Machine-learning estimates, not calculations

[ML-predicted HSE06] β-Si3N4 [P63/m], complex of I on the N sublattice and an interstitial K atom at nearest-neighbour separation (remark: shallow levels aren't counted): charge transition level (+3/+1) below the conduction band minimum = 3.08 eV
[surrogate HSE06] silicon, substitutional P on the Si site in the first coordination shell of interstitial Cr (remark: shallow levels aren't counted): ε(+2/+1) measured down from the conduction band edge = 0.57 eV
[surrogate HSE06] polar orthorhombic HfO2, Si on Hf's site next to W on Hf's site (remark: shallow levels aren't counted): energy of the -5/-6 transition below the conduction band bottom = 0.4 eV
[ML-HSE06] wurtzite BeO, Lu_Be-Na_Be pair (remark: shallow levels aren't counted): E_C − ε(+1/0) = 8.64 eV